Output of a DFT surrogate (not first-principles results):

Crystal; Space group; Method; Result
SbCrP2Se6; C2; ML-r2SCAN; max. atomic moment 2.93 μ_B
InNI; C2/m; ML-r2SCAN+rVV10; VB1–VB2 splitting 0.432 eV
Sr2CaTi6Cr16Si3B2; Fm-3m; ML-r2SCAN; Debye velocity 3.90 km/s
calcium manganese nitride Ca3MnN3; C2/m; ML-r2SCAN; A_U 0.41
NaRuIO6; P312; ML-HSE06; estimated E_g (direct) 1.87 eV
intermetallic SrCo2GaSn; P4/nmm; ML-r2SCAN; imaginary part of the interband dielectric function at 1.25 eV 26.7
strontium plutonium oxide Sr6PuO8; Fm-3m; ML-r2SCAN; density-of-states mass m_d* for holes 9.1 m0
Na4LaCe3S8; R-3m; ML-r2SCAN+rVV10 and r2SCAN; electron Fröhlich coupling constant 4.1
cesium niobium sulfide CsNbS3; Cmc2_1; ML-r2SCAN+rVV10; cohesive energy of the solid 4.68 eV atom⁻¹
gallium tin antimonide Ga6Sn5Sb; C2/m; ML-r2SCAN+rVV10; optical dielectric constant (imaginary part, 633 nm) 26.8
strontium barium tungsten oxide Sr2BaWO6; I4/m; ML-r2SCAN+U; upper limit of the phonon spectrum 797 cm-1
BaAg2GeTe3O; P1; ML-r2SCAN+rVV10 and r2SCAN; largest longitudinal piezoelectric charge coefficient 24.3 pC/N